Learned estimates of DFT results for materials that may not exist (not calculations).

| Crystal | Symmetry | Functional | Remark | Highest phonon wavenumber at q = 0 (without LO–TO splitting) [1/cm] |
|---|---|---|---|---|
| CoFrO2 | Cmcm | ML-r2SCAN+U | without LO-TO splitting | 702 |
| Ni8RuSc3Zr | F-43m | ML-r2SCAN meta-GGA | without LO-TO splitting | 351 |
| Ba16Ge7H4Mn7Pd | P-3m1 | ML-r2SCAN+rVV10 | without LO-TO splitting | 757 |
| Mg9Rh4Sn22Sr3 | Amm2 | ML-r2SCAN meta-GGA | without LO-TO splitting | 259 |
| SrTa12Nb2Ni3 | R3m | ML-r2SCAN meta-GGA | without LO-TO splitting | 259 |
| B2C2O7 | P-1 | ML-r2SCAN meta-GGA | without LO-TO splitting | 1615 |
| GdKSSe | R3m | ML-r2SCAN meta-GGA | without LO-TO splitting | 232 |
| Ca7CuHf2O12 | Cc | ML-r2SCAN meta-GGA | without LO-TO splitting | 677 |